Surrogate-model predictions for possibly hypothetical materials.

| formula | space group | case | theory | remark | result |
|---|---|---|---|---|---|
| melt-quenched amorphous Si0.58O0.08H0.34 (density 1.896 g/cm³) | - | - | ML-r2SCAN+rVV10 | a learned potential made the glass | Young's modulus E 54 GPa |
| C16H12FNO2Se | P-1, no. 2 | - | ML-r2SCAN+rVV10 | - | effective mass of a hole (m*h) 8.4 m0 |
| La4ZrP5 | Immm | - | ML-r2SCAN meta-GGA | - | Drude plasma frequency 2.67 eV |
| hexagonal cesium cadmium bromide | - | Nd at the Cd position | ML-r2SCAN+rVV10 with HSE06 band edges | further charges may be stable; 4f levels left out | E(0/+1) - E_VBM 3.31 eV |
| a-InO0.33N0.78/4H-SiC insulator-semiconductor interface | - | - | ML-r2SCAN with hybrid band edges | a learned potential made the glass; this method failed a lab check | conduction-edge offset (barrier for electrons) -1.85 eV |
| crystalline Zr3Nb/a-Al2O3 stack | - | - | ML-r2SCAN meta-GGA | a learned potential made the glass; this method failed a lab check | effective gate work function φm,eff 3.67 eV |
| PrAs2P3O13 | I41/a | interstitial Pr | ML-DD-RSH-CAM | further charges may be stable; 4f levels left out | E(-1/0) - E_VBM 6.38 eV |
| Amm2 BaTiO3(010) on R-3c Al2O3(01-12), fit 2 | - | - | ML-r2SCAN+rVV10 with HSE06 band edges | - | VBM of BaTiO3 relative to Al2O3 -0.09 eV |
| PbZr0.5Sn0.5O3/KTa0.25Nb0.75O3 heterojunction, pseudomorphic on CaHf0.5Sn0.5O3(001) | - | - | an ML model of a dielectric-dependent hybrid + spin-orbit coupling | this method failed a lab check | VBM of PbZr0.5Sn0.5O3 relative to KTa0.25Nb0.75O3 0.69 eV |
| AgTeSe3 | C2/m, no. 12 | - | ML-r2SCAN meta-GGA | - | B0 22.9 GPa |
| carbon | I-43m, no. 217 | (100) slab, from the bulk band edges | ML-r2SCAN meta-GGA | - | E_vac − E_VBM 6.26 eV |
| melt-quenched amorphous Ti0.58Zr0.28Al0.14O1.93 | - | - | ML-r2SCAN with HSE06's shift | a learned potential made the glass; this method failed a lab check | predicted optical gap E_opt from Tauc extrapolation 4.17 eV |
| amorphous Sc69Si31 oxide | - | - | an ML model of a learned potential | - | ρ 3.38 g/cm3 |
| Li2Ca6Be3SnSe12 | C2, no. 5 | - | ML-r2SCAN meta-GGA | - | high-frequency dielectric constant ε∞ (r2SCAN) 5.64 |
| NiB4 | Immm, no. 71 | neutral missing Ni atom, Ni-rich | ML-r2SCAN meta-GGA | - | formation enthalpy 1.55 eV |
| MgTi4O8 | P1, no. 1 | - | ML-r2SCAN+U | - | electron effective mass m* 4.0 m0 |
| ferroelectric orthorhombic zirconia(210) covered by chalcopyrite CaGeN2(001) | - | - | ML-r2SCAN+rVV10 | this method failed a lab check | work of separation W_sep 2.29 J/m^2 |
| Mg4VO5 | C2/m, no. 12 | - | ML-r2SCAN+U | - | predicted energy gap 2.55 eV |
| BaZn2Ge2O7 | Cmcm, no. 63 | (001) slab, from the bulk band edges | ML-r2SCAN meta-GGA | - | E_vac − E_VBM 6.16 eV |
| wurtzite-derived Zn2PN3(100) covered by scheelite calcium tungstate (001) | - | - | ML-r2SCAN+rVV10 | this method failed a lab check | work of separation W_sep 1.30 J/m^2 |
| Y4Au6S5 | P31m, no. 157 | neutral missing S atom, S-rich | ML-r2SCAN meta-GGA | - | formation enthalpy 2.92 eV |
| Zn2MnTe3 | Cc, no. 9 | - | ML-r2SCAN+rVV10 | - | predicted energy gap 1.95 eV |
| ReSb5O12(SO4)4 | P2/c, no. 13 | - | ML-HSE06 hybrid DFT | - | formation enthalpy -1.22 eV/atom |
| CaLaRh2Ge4 | Amm2, no. 38 | - | ML-r2SCAN meta-GGA | - | B0 97 GPa |